# Machine-learning estimates for materials that may not exist (not first-principles results)

[ML-r2SCAN+rVV10] triclinic SrVTbBiO6 [No. 2]: conduction-band effective mass = 2.50 m_0
[ML-r2SCAN+rVV10 with HSE06 band edges] film of Mo (110) on BeAl2O4 (101): electron injection barrier = 4.16 eV
[ML-r2SCAN] MgSrAlTaO6 [P63/mmc]: estimated band-gap energy = 3.92 eV
[ML-r2SCAN] monoclinic Na4PdHfO6 [No. 5]: hole effective mass mh* = 4.6 m_0
[ML-RPBE] monoclinic Ge4C2O(1 0 0) [No. 12]: DFT (RPBE) adsorption energy for S* = -0.05 eV
[ML-r2SCAN] tetragonal Ta2WGa2 [No. 127]: electrical resistivity at 300 K = 33.9 μΩ·cm
[ML-r2SCAN] orthorhombic MgBeO2(1 1 0) [No. 33], from the bulk band edges: E_vac − E_VBM = 6.28 eV
[ML-r2SCAN] monoclinic La5Mg8Si8 [No. 12]: enthalpy of formation = -0.56 eV/atom
[ML-r2SCAN] trigonal Th2CH2(01-13) [No. 164]: vacuum work function = 2.51 eV
[ML-r2SCAN+rVV10] hexagonal Ru (0001)/tetragonal SnO2 (110) interface (remark: this method failed a lab check): work of separation = 1.93 J m-2
[ML-r2SCAN] BaLi2Y2Al2O9 [C2/m] (remark: without LO-TO splitting): highest Γ-point phonon frequency = 912 cm^-1
[ML-r2SCAN] cubic MgNi3 [No. 221], neutral missing magnesium atom, Mg-rich: formation energy = 2.11 eV
[ML-r2SCAN] trigonal Ag5Ca2S6 [No. 162]: enthalpy of formation = -0.74 eV/atom
[ML-r2SCAN] Mg4GeN4 [P-1], (-221) surface, from the bulk band edges: E_vac − E_VBM = 4.80 eV
[ML-r2SCAN+rVV10 with HSE06 band edges] film of In (101) on α-silicon nitride-type Si3N4 (0001): electron injection barrier = 3.89 eV
[ML-r2SCAN] trigonal Sr3MgPd2O8 [No. 147], for T = 300 K: κ_lat without phonon-isotope scattering = 2.23 W m-1 K-1